Learned estimates of DFT results for real and hypothetical materials.

According to ML-r2SCAN+rVV10, the (20-1) surface of B15AsSe16 (space group Cm) has an E_vac − E_VBM of 5.12 eV.
According to ML-HSE06 hybrid DFT, melt-quenched amorphous Si–Mg–Sr–O (27.5 at.% Si, 5.8 at.% Mg, 2.9 at.% Sr and 63.8 at.% O) (remark: a learned potential made the glass) has an estimated electronic band gap taking tail states into account of 5.55 eV.
According to ML-HSE06+D3, Y3In7AsP9 (space group P-4m2) has an estimated energy band gap of 0.84 eV.
At the ML-r2SCAN+U level, CsCa7GeV15O32 (space group R3) shows an incompressibility of 133 GPa.
According to ML-r2SCAN+rVV10 with HSE06 band edges, Pm-3m VTc(100) on Fm-3m HfO2(111) (remark: this method failed a lab check) has an electron Schottky barrier of 1.57 eV.
At the ML-r2SCAN meta-GGA level, TiB on AlN(10-10) shows an interfacial energy of 2.47 J/m^2.
At the ML-r2SCAN+rVV10 level, monolayer GeS on 1T-TaS2 shows a work per unit area to rigidly separate the interface of 0.33 J/m^2.
According to an ML model of the study of a defect (r2SCAN+rVV10, against HSE06's band edges, with one trapped carrier's self-interaction removed), a P dopant on a S site in HgZn2Be2S5 (space group P2_1) (remark: further charges may be stable) has a defect formation energy (DFE) with EF at the center of the band gap, under defect-favoring growth conditions of 1.16 eV.
At the ML-r2SCAN+rVV10 with HSE06 band edges level, a N dopant on an O site in Pd(PO3)2 (space group P2_1/c) (remark: further charges may be stable) shows a transition level ε(0/-) measured from the VBM of 2.00 eV.
At the ML-r2SCAN with HSE06's shift level, melt-quenched amorphous Si–Zr–P–O (19.5 at.% Si, 11.9 at.% Zr, 1.7 at.% P and 66.9 at.% O) (remark: a learned potential made the glass; this method failed a lab check) shows an estimated optical band gap (Tauc) of 5.80 eV.
At the ML-HSE06 hybrid DFT level, SrCaTh3CrCu (space group P2_1/m) shows an estimated energy band gap of 0.00 eV.
According to ML-r2SCAN+rVV10, amorphous In55Si23Ga22 oxide (remark: a learned potential made the glass) has a Young's modulus of elasticity of 97 GPa.
At the ML-HSE06 + spin-orbit coupling level, Si0.6875Ge0.3125/Si0.8125Ge0.1875 on Si0.65625Ge0.34375(001) (remark: this method failed a lab check) shows a VBO (Si0.6875Ge0.3125 relative to Si0.8125Ge0.1875) of 0.08 eV.
At the ML-HSE06 hybrid DFT level, melt-quenched amorphous SiAsSb (atomic ratio Si:As:Sb = 20:19:61) (remark: a learned potential made the glass) shows an estimated electronic gap not counting tail states of 1.34 eV.
According to ML-HSE06 hybrid DFT, a (0001)-oriented surface of CsLaMo2O8 (space group P-3m1) (from the bulk band edges) has an E_vac − E_VBM of 7.42 eV.
At the ML-r2SCAN with HSE06's shift level, melt-quenched amorphous Hf–La–Ta–O (17.4 at.% Hf, 12.8 at.% La, 4.5 at.% Ta and 65.3 at.% O) (remark: a learned potential made the glass; this method failed a lab check) shows an estimated optical band gap (Tauc) of 5.22 eV.